Formula; Theory; Interface energy E_int [J/m²]
ZrC/Si(110) interface, with H segregation; ML-DFT-r2SCAN; 0.80
PdCu/F-terminated diamond(111) interface; ML-DFT-r2SCAN; -4.28